Surrogate-model predictions

estimated HSE06 run on silicon, extra, interstitial silicon atom beside a lithium interstitial (remark: shallow levels aren't counted) finished: CBM-referenced depth of ε(+1/0) = 0.54 eV
ML-HSE06 run on Al2O3 [C2/m], C migration by the vacancy mechanism, θ-phase, on O's site, paired with a vacancy of O, charge +2 finished: migration energy = 2.78 eV
ML-HSE06 run on wurtzite GaN, Na occupying one Ga site immediately neighbouring the F-on-N substitution finished: energy released by the reaction F_N(+2) + Na_Ga(-1) → F_N–Na_Ga(+1) = 2.21 eV
ML-estimated r2SCAN run on ZrO2, C atom at an interstitial site in charge state +2, monoclinic finished: energy barrier for diffusion (excluding formation) = 1.31 eV